To the reader: each result here is what a machine-learned model estimates the named functional would give, not a calculation or measurement. Some random noise has been added.

Question: For the F interstitial sitting between the Lu (hcp) film and the Si(110) surface (remark: an idealized interface), what is the interface segregation energy (referenced to the dopant inside the semiconductor, negative if the best interface site attracts it) in ML-r2SCAN? Answer: -3.8 eV.
The table lists the ML-HSE06 pairing energy (isolated neutral defects minus neutral pair, positive if bound) for zinc-blende ZnS with substitutional Ga on the Zn site sitting right next to the Ni_Zn substitutional defect as 1.4 eV.
At the ML-HSE06 level, the binding energy (neutral pair relative to its separate neutral parts, positive if bound) for a pair of adjacent defects in Si3N4 comprising an extra Li atom between lattice sites and the As-on-N substitution is 0.4 eV.
Checked the ML-r2SCAN interfacial segregation energy (energy at the preferred interface site, taking the semiconductor interior as zero) for an interstitial Ta atom at the plane of contact between amorphous La0.9Ga0.1O1.5 and SiGe(001) (remark: an idealized interface; a learned potential made the glass) and got about -3.4 eV.
The ML-r2SCAN functional places the bulk-to-interface segregation energy for the Be-on-Si substitution at the plane of contact between La5Si3 and Si(001) (remark: an idealized interface) at -1.6 eV.
The short answer is that the ML-HSE06 binding energy (drop in energy from two distant neutral defects to one neutral pair) for a single In atom replacing Si adjacent to Re occupying one Si site in β-Si3N4 is 1.8 eV.
The ML-HSE06 result for the complex binding energy (sum of the two neutral formation energies minus that of the neutral pair) of the Mg_Ge substitutional defect and an interstitial Hf atom in adjacent positions in the germanium lattice is 2.0 eV.
Property: association energy (energy released on pairing, with all species neutral); system: one Pt atom in an interstitial position next to a single Y atom replacing La in La2O3 (P-3m1); ML-HSE06 value: 1.1 eV.
ML-r2SCAN+rVV10 | TiO2(110) (rutile structure) covered first with O at 3/4 monolayer coverage and then with Pt(111) (remark: this method failed a lab check: a work of adhesion's change between two substrates) | relaxed work of separation (cost per unit area of detaching the film, with the impurity on the more favourable face) | 0.68 J/m2
ML-r2SCAN puts the segregation energy (dopant energy at the best interface site minus that inside the semiconductor) for the S-on-Si substitution sitting between the Sn film and the Si(110) surface (remark: an idealized interface) at about -2.0 eV.
Based on ML-HSE06, the binding energy (energy released when two neutral defects form a neutral pair) for the 1NN complex of the F interstitial with O at a site normally held by S in bulk 2H-MoS2 is estimated at about 0.85 eV.
The ML-HSE06 functional places the binding energy (neutral pair relative to its separate neutral parts, positive if bound) for the Ge monovacancy as a nearest neighbour of Fe at a site normally held by Ge in germanium at 1.9 eV.
In the ML-r2SCAN description of the Zr3Ga2/Si(001) heterointerface hosting the O_i defect (remark: an idealized interface), the interfacial segregation energy is -2.1 eV.
Here the neutral complex binding energy for a complex of Be occupying one Ge site and Al on the Ge sublattice at nearest-neighbour separation in germanium is given by ML-HSE06 as 0.2 eV.
ML-HSE06 binding energy (drop in energy from two distant neutral defects to one neutral pair) for the first-neighbour pair formed by the vanadium interstitial and a single Ni interstitial in Si: 0.73 eV.
Within ML-r2SCAN, the work of separation for the Co(0001)-on-LaScO3(100) (orthorhombic perovskite structure) interface carrying 1.0e15 atoms/cm² of S (remark: not checked against measurements) comes to 0.3 J/m².
The short answer is that the ML-HSE06 defect-pair binding energy (all species neutral, positive for attraction) for an interstitial Co atom paired with a single B interstitial at nearest-neighbour distance in Ge (Fd-3m) is 1.9 eV.
